Values estimated by a neural network (not calculations):

[ML-r²SCAN+rVV10] Nb (110) in contact with corundum-structured In2O3 (0001) (remark: this method failed a lab check): work of separation = 2.59 J/m²
[ML-r²SCAN+rVV10] Sc (0001) in contact with TaN-terminated Ta2N (−12−11) (remark: this method failed a lab check): work of separation = 3.75 J/m²
[ML-r²SCAN+rVV10] Pd (001) in contact with rutile-structured GeO2 (100) (remark: this method failed a lab check): work of separation = 0.81 J/m²
[ML-r²SCAN+rVV10] Ga (010) in contact with Ta2C (01−11) (remark: this method failed a lab check): work of separation = 2.70 J/m²
[ML-r²SCAN+rVV10] Os (0001) in contact with ZnAl2O4 (001) (remark: this method failed a lab check): work of separation = 1.09 J/m²
[ML-r²SCAN+rVV10] Al (001) in contact with YF3 (010) (remark: this method failed a lab check): work of separation = 0.23 J/m²
[ML-r²SCAN+rVV10] Pb (001) in contact with BeAl2O4 (100) (remark: this method failed a lab check): work of separation = 0.81 J/m²
[ML-r²SCAN+rVV10] Al (001) in contact with TiSi (001) (remark: this method failed a lab check): work of separation = 2.39 J/m²
[ML-r²SCAN+rVV10] Nb (110) in contact with Ti-terminated Ti5Si3 (0001) (remark: this method failed a lab check): work of separation = 3.67 J/m²
[ML-r²SCAN+rVV10] Mg(0001) on CaWO4(112) (scheelite structure) (remark: this method failed a lab check): work of separation = 0.67 J/m²
[ML-r²SCAN+rVV10] Pt(001) on IrO2(101) (rutile structure) (remark: this method failed a lab check): work of separation = 2.66 J/m²
[ML-r²SCAN+rVV10] CuPd (110) in contact with Pt2Si (101) (remark: this method failed a lab check): work of separation = 2.97 J/m²